These calculated values have been blurred a little, so none is exact

Q: What does approximate HSE06 give for mobile interstitial Ga [+3] in HfZrO4 (ordered ferroelectric)?
A: The diffusion barrier (along [1 0 0]) is 2.38 eV.

Task: estimate the approximate HSE06 result for the S_O substitutional defect in the first coordination shell of In substituting for Hf in monoclinic HfO2 [P21/c] (remark: In_Hf–S_O(+5) can rearrange into a lower defect; In_Hf–S_O(+5) may not be converged; a level of In_Hf–S_O may be missing).
Answer: +5/+3 transition level relative to the CBM (downward) 4.3 eV

Task: estimate the approximate HSE06 result for C on N's site next to Sn on Ga's site in wurtzite GaN.
Answer: neutral complex dissociation energy 3.49 eV

Task: estimate the approximate HSE06 result for the B_C-Be_Si pair in 4H-SiC (remark: B_C–Be_Si can rearrange into a lower defect).
Answer: transition level for -1/-2 relative to the VBM 2.1 eV

Q: What does approximate HSE06 give for C on O's site next to interstitial Cu in α-quartz SiO2 (remark: the host may rearrange around C_O–Cu_i(-3); C_O–Cu_i(-3) may not be converged)?
A: The -1/-3 ionization level above the VBM is 7.65 eV.

Task: estimate the approximate HSE06 result for a single Ga atom replacing Al as a nearest neighbour of N on the O sublattice in α-Al2O3.
Answer: binding energy of the +3 complex 0.09 eV

Task: estimate the approximate HSE06 result for a complex of carbon at a nitrogen site and lithium on the aluminum site in w-AlN (remark: C_N–Li_Al can rearrange into a lower defect).
Answer: binding energy (attraction positive) for C_N(-1) + Li_Al(-2) → C_N–Li_Al(-3) -1.83 eV